Predictions of a model fitted to DFT for known or invented materials:

Calculations on Sc4Sb4Se9S3 (Pmn2_1) with ML-r2SCAN+rVV10 and r2SCAN yield an average ħω_LO of 24.3 meV.